Estimates for ideal, clean interfaces

At the surrogate r2SCAN+rVV10 level, Fm-3m Yb(110) on P-62m TaN(11-20) shows a work of separation of 2.33 J/m².

At the surrogate r2SCAN+rVV10 level, P63/mmc Ti2AlC(0001) on P4/mbm Ta3B2(111) shows a work of separation of 4.78 J/m².

At the surrogate r2SCAN+rVV10 level, Ca2SnO4(101) grown on TlBr(110) shows a work of separation of 0.73 J/m².

At the surrogate r2SCAN+rVV10 level, CuS2(100) grown on Sr2Nb2O7(010) (remark: this method failed a lab check: work of separation) shows a work of separation of 0.36 J/m².

According to surrogate r2SCAN+rVV10, hexagonal La(0001) grown on Ga3PO7(11-20) (remark: this method failed a lab check: work of separation) has a work of separation of 3.65 J/m².

According to surrogate r2SCAN+rVV10, NaF(110) covered by Ce(111) (remark: this method failed a lab check: a work of adhesion's change between two substrates) has a work of separation of 0.88 J/m².

According to surrogate r2SCAN+rVV10, CoPt(100) grown on W2B(211) has a work of separation of 5.41 J/m².

At the surrogate r2SCAN+rVV10 level, HoN(100) grown on NaLuS2(10-14) shows a work of separation of 0.83 J/m².

At the surrogate r2SCAN+rVV10 level, Ti3InN(100) grown on NaCl(100) (remark: this method failed a lab check: work of separation) shows a work of separation of 0.34 J/m².

According to surrogate r2SCAN+rVV10, Cu(100) grown on Cu2SnTe3(101) has a work of separation of 1.65 J/m².

At the surrogate r2SCAN+rVV10 level, NaYS2(0001) grown on Li2S(111) shows a work of separation of 0.69 J/m².

At the surrogate r2SCAN+rVV10 level, Ti2C(100) grown on CdGeAs2(101) (remark: this method failed a lab check: work of separation) shows a work of separation of 2.08 J/m².